Formula; Space group; Theory; Elastic modulus (E) [GPa]
Ga9Fe2Ni6Sn10; Pn-3m; ML-r²SCAN; 114
Ga3S8; R-3; ML-r²SCAN+rVV10; 58
NiAs2TeO6; R3; ML-r²SCAN; 58
Hf21TlSn2N14Sb12; R-3; ML-r²SCAN; 76
CdIn2GeN4; I-4; ML-r²SCAN+rVV10; 167
Te2As15P15S2; C2/c; ML-r²SCAN+D4; 32.1
VMo2Ir; Cmcm; ML-r²SCAN; 337
KNa2Pb3Mg3Bi3Se12; P2/m; ML-r²SCAN; 65